Rough figures, taken from calculations and perturbed at random

{"compound": "HfZrO4", "space_group": "Pc", "system": "F on O's site next to W on Hf's site, an ordered alloy", "method": "approximate HSE06", "thermodynamic +1/0 level above the valence band [eV]": 4.73}
{"compound": "cubic ZnS", "system": "nearest-neighbour pair of Ag occupying one Zn site and a vacancy left by a missing Zn atom", "method": "approximate HSE06", "remark": "Ag_Zn–v_Zn(+1) can rearrange into a lower defect; the host may rearrange around Ag_Zn–v_Zn(+1); the host may rearrange around Ag_Zn–v_Zn(0); Ag_Zn–v_Zn can rearrange into a lower defect", "+1/0 level relative to the VBM [eV]": -0.02}
{"compound": "α-Al2O3", "system": "Zr at a site normally held by Al and the F-on-O substitution side by side", "method": "approximate HSE06", "remark": "some electrons of F_O–Zr_Al(-3) may be the host's own", "location of ε(-2/-3) above the valence band edge [eV]": 7.69}
{"compound": "monoclinic HfO2", "space_group": "P21/c", "system": "extra, interstitial H atom paired with an extra, interstitial N atom", "method": "approximate HSE06", "remark": "H_i–N_i can rearrange into a lower defect; N_i can rearrange into a lower defect", "complex binding energy with E_F at the host's own trapped hole's level [eV]": -0.25}
{"compound": "ZrSiO4", "system": "Pd_i in charge state +2, zircon-type", "method": "approximate r2SCAN", "migration barrier (along [0 0 1]) [eV]": 0.93}
{"compound": "zinc-blende GaAs", "space_group": "F-43m", "system": "first-neighbour pair formed by the V_Ga defect and the O-on-As substitution", "method": "approximate HSE06", "remark": "v_Ga can rearrange into a lower defect", "complex binding energy with E_F at mid-gap [eV]": 1.9}
{"compound": "monoclinic ZrO2", "system": "Hf_Zr substitution beside a Ga atom occupying a Zr site", "method": "approximate HSE06", "pair binding energy for a Fermi level at the conduction band's bottom [eV]": 0.06}
{"compound": "diamond cubic Si", "system": "one N atom in place of a host Si atom paired with B occupying one Si site at nearest-neighbour distance", "method": "approximate HSE06", "binding energy (positive if they attract) (Fermi level at the valence band's top) [eV]": 0.84}
{"compound": "cubic InP", "space_group": "F-43m", "system": "single P atom replacing In with S on the P sublattice as its nearest neighbour", "method": "approximate HSE06", "binding energy, neutral complex from neutral partners [eV]": 1.14}
{"compound": "4H-SiC", "system": "O_C-H_i complex", "method": "approximate HSE06", "transition level above valence band (+3/+1) [eV]": 0.12}
{"compound": "cubic diamond (C)", "system": "nearest-neighbor pair of a H atom at an interstitial site and a H interstitial", "method": "approximate HSE06", "pair binding energy for a Fermi level at the valence band's top [eV]": -0.44}
{"compound": "low quartz (SiO2)", "system": "Mg on Si's site next to Mg on Si's site", "method": "approximate HSE06", "remark": "Mg_Si–Mg_Si(-3) may not be converged; Mg_Si–Mg_Si(-4) may not be converged; Mg_Si–Mg_Si can rearrange into a lower defect", "transition level for -3/-4 relative to the VBM [eV]": 5.05}